Formula, Space group, Case, Theory, Four phonon percent of heat carrying phonons scattering
GaCd2AgSe4, I-42m, T = 300 K, ML-r²SCAN+rVV10, 33.5
TaLi3O4, P2/c, T = 300 K, ML-r²SCAN, 10.2
TaGdO4, Cmc2_1, T = 300 K, ML-r²SCAN, 12.5
GaGeO3, P4mm, T = 300 K, ML-r²SCAN+rVV10, 6.6